Predictions of a model fitted to DFT for known or invented materials:

We ran ML-r2SCAN+rVV10 with HSE06 band edges on Zr(0001) on YAlO3(100) (orthorhombic perovskite structure) and found that its Schottky barrier Φ_n is 2.47 eV.
We ran ML-r2SCAN+U on the cesium nickel oxide Cs2NiO3 (Cmcm) and found that its m_h is 7.2 m_0.